Estimates from a network trained on simulations for known or invented materials (not simulated directly):

| Formula | Space group | Method | Static dielectric constant |
|---|---|---|---|
| Y₃GaO₆ | Ia3̄ | ML-r2SCAN0 | 14 |
| SrCa₂S₃ | P3̄m1 | ML-r2SCAN and r2SCAN+rVV10 | 11 |
| Li₂Mo₂O₇ | C2 | ML-r2SCANh | 8 |
| TaVO₄ | C2/m | ML-r2SCAN+U, with HSE06's ε∞ | 13 |
| Ga2S3 | Cc | ML-r2SCANh | 9 |
| CuCS₂ | I4̄2d | ML-HSE | 8 |
| Mn₂SnSiO₆ | Pm | ML-r2SCAN and HSE06 | 11 |
| Rb₄Tb₂RuBiO₁₂ | C2/m | ML-r2SCAN and HSE06 | 22 |
| Ag₂CdSiS₄ | I4̄2m | ML-r²SCAN | 9 |
| Ra₃MgSb₂O₉ | P6₃/mmc | ML-r2SCANh | 15 |
| Mg₂Ti(CN₂)N₂ | P3̄m1 | ML-r²SCAN | 44 |
| FeCO₃ | Pnma | ML-r2SCAN and HSE06 | 8 |
| Pa₄In₆Fe₃Si₃Se₂₈ | Cmmm | ML-r²SCAN | 15 |
| CsPrGeSe4 | P21 | ML-r2SCAN and r2SCAN+rVV10 | 10 |
| BaIn2(PoO3)4 | P-1 | ML-r2SCANh | 27 |
| pyrochlore Sm₂Ge₂O₇ | - | ML-r2SCAN and HSE06 | 17 |
| ErGaO3 | P63cm | ML-r²SCAN | 12 |
| KPrSiTe₄ | P2₁ | ML-r2SCAN and r2SCAN+rVV10 | 11 |
| HgVTeO₆ | P2/m | ML-r2SCANh | 13 |
| Ca₂Sb₂Ge₄O₁₁(OH)₄·2H₂O | C2 | ML-r2SCAN+U and HSE06 | 11 |
| La₂TeF₄ | Cm | ML-r2SCAN+U and HSE06 | 16 |
| As₂Sb₂Te₃Se₃ | R3m | ML-r2SCAN and r2SCAN+rVV10 | 157 |
| YSbSe₂O₂ | P1̄ | ML-r2SCAN and r2SCAN+rVV10 | 16 |
| SnGe₃Mo₆As₂O₂₀ | P1̄ | ML-r²SCAN | 13 |